Rough figures, taken from calculations and perturbed at random.

For Sc on Hf's site next to Y on Hf's site in monoclinic HfO2 (P21/c), the metastable trap level Et − Ev (-/0) expected from approximate HSE06 is about 1.2 eV.
Approximate r²SCAN with HSE06 band edges EF − Ev at the interface for a VAu2 contact on CdZnTe2(001) (remark: this method failed its lab check): 1.0 eV.
With approximate r2SCAN, the trap level Et − Ev (+/2+) for a C(Si)-O(C) pair in 3C-SiC (F-43m) is 1.0 eV.
For the monovacancy formation energy for Mo-vacancy-assisted migration of Mo-site Sn in Mo, the approximate r2SCAN value is 3.0 eV.
